Estimated by a model fitted to DFT

At the ML-HSE06 hybrid DFT level, the (Ta_{Zn}–Mo_{Zn}) defect complex in zinc-blende ZnS (space group F-43m) shows a binding energy (positive if they attract) (Mo_Zn(+2) + Ta_Zn(+1) → Mo_Zn–Ta_Zn(+3)) of -0.76 eV.
At the estimated HSE06 hybrid DFT level, W on Al's site next to interstitial Li in α-Al2O3 (space group R-3c) shows a binding energy (positive if they attract) (between neutral defects) of 2.48 eV.
According to estimated HSE06 hybrid DFT, the (Cu_{i}–Cl_{i}) defect complex in c-silicon has a binding energy (positive if they attract) (Cl_i(+1) + Cu_i(0) → Cl_i–Cu_i(+1)) of 0.51 eV.
According to estimated HSE06 hybrid DFT, the (Cl_{i}–C_{N}) defect complex in wurtzite gallium nitride has a binding energy (positive if they attract) (C_N(-1) + Cl_i(+1) → C_N–Cl_i(0)) of 1.39 eV.
At the surrogate HSE06 hybrid DFT level, the (In_{La}–B_{La}) defect complex in A-lanthanum oxide shows a binding energy (positive if they attract) (Fermi level at mid-gap) of 0.38 eV.
At the ML-predicted HSE06 hybrid DFT level, the (v_{O}–Sb_{In}) defect complex in monoclinic IGZO (space group P2/m) (long-range-ordered alloy) shows a binding energy (positive if they attract) (Fermi level at the valence band's top) of -1.42 eV.
At the ML-HSE06 hybrid DFT level, the (N_{i}–C_{O}) defect complex in bixbyite yttrium oxide shows a binding energy (positive if they attract) (C_O(0) + N_i(-1) → C_O–N_i(-1)) of 2.64 eV.
At the ML-HSE06 hybrid DFT level, the (N_{S}–Ca_{Mo}) defect complex in 2H-molybdenum disulfide (space group P63/mmc) shows a binding energy (positive if they attract) (Ca_Mo(-2) + N_S(-1) → Ca_Mo–N_S(-3)) of -0.55 eV.